Machine-learning estimates for known or invented materials (not first-principles results)

We ran ML-r2SCAN with HSE06 band edges on interstitial H in CuAlCl4 (P-42c) (in the growth that favours it most) (remark: further charges may be stable) and found that its formation energy with Fermi level in mid gap is 1.96 eV. When Cd on Cu's site in Cu3PS4 (Pmn21) (in the growth that favours it most) is calculated with ML-r2SCAN with HSE06 band edges (remark: further charges may be stable), the formation energy with Fermi level in mid gap is 1.32 eV. We ran ML-r2SCAN with HSE06 band edges on Ta replacing Nb in Nb2SiS10 (P2_12_12, orthorhombic) (in the growth that favours it most) (remark: further charges may be stable) and found that its formation energy with Fermi level in mid gap is 0.15 eV. When F replacing O in Ba3SnZn2W2O12 (R3m, rhombohedral) (in the growth that favours it most) is calculated with ML-r2SCAN with HSE06 band edges (remark: further charges may be stable), the formation energy with Fermi level in mid gap is 0.50 eV. We ran ML-r2SCAN with HSE06 band edges on Nb on Mo's site in Bi14Mo5O36 (C2) (in the growth that favours it most) (remark: further charges may be stable) and found that its formation energy with Fermi level in mid gap is 0.80 eV. We ran ML-r2SCAN with HSE06 band edges on a N-on-Si antisite in Li2TiSiN4 (Pbca, orthorhombic) (in the growth that favours it most) (remark: further charges may be stable) and found that its formation energy with Fermi level in mid gap is 5.83 eV. We ran ML-r2SCAN with HSE06 band edges on Mg vacancy in Mg6Se5O (C2/m) (in the growth that favours it most) (remark: further charges may be stable) and found that its formation energy with Fermi level in mid gap is 0.40 eV. We ran ML-r2SCAN with HSE06 band edges on S replacing N in Sr2NbN3 (C2/c, monoclinic) (in the growth that favours it most) (remark: further charges may be stable) and found that its formation energy with Fermi level in mid gap is 1.42 eV. We ran ML-r2SCAN with HSE06 band edges on Cl replacing S in ordered CuBSe0.5S1.5 (C2, monoclinic) (in the growth that favours it most) (remark: further charges may be stable) and found that its formation energy with Fermi level in mid gap is 2.07 eV. We ran ML-r2SCAN with HSE06 band edges on an O vacancy defect in Ga15RuON15 (Cm, monoclinic) (in the growth that favours it most) (remark: further charges may be stable) and found that its formation energy with Fermi level in mid gap is 0.89 eV. When Si on Ga's site in GaTaO4 (Pnc2) is calculated with an ML model of the study of a defect (r2SCAN, against HSE06's band edges) (remark: further charges may be stable), the defect's formation energy in mid-gap, under the growth that favours it is -0.01 eV. When interstitial Pb in Pb2SrO3 (Immm, orthorhombic) (in the growth that favours it most) is calculated with ML-r2SCAN with HSE06 band edges (remark: further charges may be stable), the formation energy with Fermi level in mid gap is 2.81 eV. When Al on Si's site in CdSiF6 (R-3) (in the growth that favours it most) is calculated with ML-r2SCAN with HSE06 band edges (remark: further charges may be stable), the formation energy with Fermi level in mid gap is -0.17 eV. We ran ML-r2SCAN+rVV10 with HSE06 band edges on interstitial Ni in MgTe (P63mc) (in the growth that favours it most) (remark: further charges may be stable) and found that its formation energy with Fermi level in mid gap is 1.85 eV. When Ti on Lu's site in CaLu2PtO5 (P4/mbm) (in the growth that favours it most) is calculated with ML-r2SCAN with HSE06 band edges (remark: further charges may be stable), the formation energy with Fermi level in mid gap is 2.27 eV. When Al replacing Sn in CdSnF6 (R-3, rhombohedral) (in the growth that favours it most) is calculated with ML-r2SCAN with HSE06 band edges (remark: further charges may be stable), the formation energy with Fermi level in mid gap is 0.67 eV. We ran ML-r2SCAN+rVV10 with HSE06 band edges on a Be vacancy defect in Zn4BeS5 (I-4m2, tetragonal) (in the growth that favours it most) (remark: further charges may be stable) and found that its formation energy with Fermi level in mid gap is 0.50 eV. We ran ML-r2SCAN with HSE06 band edges on K vacancy in K2HgGeS4 (I-42m) (in the growth that favours it most) (remark: further charges may be stable) and found that its formation energy with Fermi level in mid gap is 0.35 eV. We ran ML-r2SCAN with HSE06 band edges on Al replacing As in SrAs2 (I4_122, tetragonal) (in the growth that favours it most) (remark: further charges may be stable) and found that its formation energy with Fermi level in mid gap is 2.00 eV. When a Sn-on-Hf antisite in HfSnF6 (P2/c, monoclinic) (in the growth that favours it most) is calculated with ML-r2SCAN+rVV10 with HSE06 band edges (remark: further charges may be stable), the formation energy with Fermi level in mid gap is 0.71 eV. When Co replacing Al in MgAl2O4 (Fd-3m, cubic) (in the growth that favours it most) is calculated with ML-r2SCAN with HSE06 band edges (remark: further charges may be stable), the formation energy with Fermi level in mid gap is 0.63 eV. When interstitial Ni in BaNdGaO4 (P212121) is calculated with an ML model of the study of a defect (r2SCAN, against HSE06's band edges) (remark: further charges may be stable), the defect's formation energy in mid-gap, under the growth that favours it is 2.70 eV. When In replacing Si in Al12SiO20 (I23, cubic) (in the growth that favours it most) is calculated with ML-r2SCAN with HSE06 band edges (remark: further charges may be stable), the formation energy with Fermi level in mid gap is 1.81 eV. When the H interstitial in Mg3N2 (P2_13, cubic) is calculated with an ML model of the study of a defect (r2SCAN, against HSE06's band edges) (remark: further charges may be stable), the defect's formation energy in mid-gap, under the growth that favours it is 0.22 eV.